Learned estimates of DFT results (not calculations):

1. Y3Sc2Ga5Br8Cl12 in Cm: ML-r²SCAN+rVV10 shifted to the HSE06 gap optical absorption edge at 10 μm⁻¹ (direct transitions only) 3.78 eV